| crystal | space group | system | functional | remark | result |
|---|---|---|---|---|---|
| KBeP | Pnma | P vacancy | ML-DD-RSH-CAM | further charges may be stable | E(0/−) - E_VBM 3.13 eV |
| iridium | Fm-3m | dilute Cu dopant | ML-r²SCAN | - | solution enthalpy referenced to the pure solute element 0.48 eV |
| InTi3N3 (indium titanium nitride) | P4/mmm | (101) facet | ML-GGA-PBEsol | - | WF 3.54 eV |
| Ca2InSi2 (calcium indium silicide) | Cmmm | - | ML-LDA | - | bulk modulus K 57 GPa |